A fitted model's guesses for possibly hypothetical materials (not first-principles results).

We ran ML-r2SCAN meta-GGA on VCoSi on Si(111), with segregated Se and found that its interface energy is 1.3 J/m².

We ran ML-r²SCAN+rVV10 on the Si–Ti exchange defect in tetragonal Ba<sub>2</sub>TiSiP<sub>4</sub> (I-4, #82) (charge: 0) and found that its energy to exchange two nearby atoms is 1.0 eV.

When a cubic ScB<sub>12</sub>(100)/cubic TiN(100) stack, coincidence cell 2 is calculated with ML-r²SCAN+rVV10 (remark: this method failed a lab check), the work of separation is 2.3 J/m².

When tetragonal LaMg<sub>2</sub>Ag<sub>3</sub> (P4/mmm, #123) is calculated with ML-r2SCAN meta-GGA, the plasma frequency is 5.3 eV.

We ran ML-HSE06 hybrid DFT on orthorhombic Sr<sub>3</sub>YAs<sub>3</sub> (Pnma, #62) and found that its predicted band gap is 1.6 eV.

We ran ML-r²SCAN+rVV10 on R-3m Y2C(0001) on P63/mmc RhTe(10-10) (remark: this method failed a lab check) and found that its work of separation is 2.8 J/m².

We ran ML-r2SCAN meta-GGA on orthorhombic Pd<sub>6</sub>Au<sub>5</sub>Ge (Immm, #71) and found that its shear modulus is 36 GPa.

When Co at the Sb position in monoclinic Li<sub>3</sub>SbO<sub>4</sub> (P2/c, #13) is calculated with ML-r²SCAN with HSE06 band edges (remark: further charges may be stable), the transition level above valence band (0/-1) is 2.1 eV.

When cubic VWPd<sub>6</sub> (Fm-3m, #225) is calculated with ML-r2SCAN meta-GGA, the shear modulus is 94 GPa.

We ran ML-r²SCAN+rVV10 on a tetragonal TiAlN<sub>2</sub>(001) [rock salt (100)]/hexagonal V<sub>2</sub>AlC(0001) stack, coincidence cell 2 (remark: this method failed a lab check) and found that its work of separation is 3.3 J/m².

When an interstitial Mg atom in tetragonal CdSb<sub>2</sub> (I4<sub>1</sub>22, #98) is calculated with an ML model of the study of a defect (r²SCAN+rVV10, against HSE06's band edges) (remark: further charges may be stable), the defect's formation energy in mid-gap, under the growth that favours it is 0.3 eV.

When a-NbGeTeS (atomic ratio Nb:Ge:Te:S = 14:27:33:26) is calculated with ML-r2SCAN meta-GGA (remark: a learned potential made the glass), the static dielectric constant is 20.

We ran ML-r²SCAN and r²SCAN+rVV10 on BaCr10BiIr3S22 (P1) and found that its electronic permittivity is 12.

When MnSi<sub>3</sub> on an a-ZrO<sub>2</sub> substrate is calculated with ML-r2SCAN meta-GGA (remark: a learned potential made the glass; this method failed a lab check), the effective work function is 3.9 eV.

When a cubic BP(111)B/cubic Si(111) stack is calculated with ML-r²SCAN+rVV10 (remark: this method failed a lab check), the work of separation is 2.7 J/m².

We ran ML-r2SCAN meta-GGA on a-CoCaSiB (atomic ratio Co:Ca:Si:B = 43:4:37:16) (remark: a learned potential made the glass) and found that its density is 5.8 g/cm³.